Estimates, from a fitted model

# ML-estimated thermal conductivity [W/(m K)]; ML-estimated volume per atom V₀ [Å³/atom]
Na2LiGaN2 | 4.03 12.3
CaAlRe4SbO19 | 2.35 15.7
ZnCu2TeO12 | 3.09 15.2
Sn2Si4O9F2 | 2.44 13.4
I-42m MgCdHg2Te4 | 0.80 33
Ni0.97Mn0.05O2 | 24.7 10.3
TbZnFeO4 | 4.77 12.1
N2H8SbO3F | 0.98 9.3
HfSe0.4O1.6 | 5.1 13.5
C2/m Nd3SbO3 | 1.66 21
Cs3AgTe2 | 0.60 48
Ba4HoB3O10 | 1.54 15.1
F-43m NaNiSe | 8.8 19.5
C2/c WSO6 | 4.06 13.8
In0.88B0.12N | 14.3 14.0
Cd0.1Hg0.9O | 1.68 16.1
F4GaLi | 4.91 10.8
Ca4ErLa3O10 | 1.41 15.3
Ba3Al2Si3PtO14 | 2.21 14.0
Ta4AgBiTeO11 | 1.54 13.7
Co0.08Ni0.92 | 120 10.9
AgIrO2 | 11.7 13.0
Cs3Y2I6Br3 | 0.441 43
TbFe4Sb12 | 1.51 22